monoclinic Ga2OSeS in No. 12 / ML-HSE06+D3 / static εr 9.6